Surrogate-model predictions

We ran ML-predicted r2SCAN+rVV10 on a ScAuSn (110)/InSb (100) stack and found that its work of separation is 1.41 J/m².

When an InGaAs2 (100) [zincblende (110)]/FeAs2 (101) stack is calculated with ML-predicted r2SCAN+rVV10, the work of separation is 1.3 J/m².

We ran ML-predicted r2SCAN+rVV10 on an Ir2P (110)/LaAsTe (001) stack (remark: this method failed a lab check: work of separation) and found that its work of separation is 1.69 J/m².

When Ama2 Sr2SnS4(010) on Pn-3m Cu2O(110) is calculated with ML-predicted r2SCAN+rVV10, the work of separation is 1.36 J/m².